# Values estimated by a neural network for known or invented materials

Within ML-r²SCAN+rVV10, CrHO₅V [No. 4] is found to have an incompressibility of 38.7 GPa.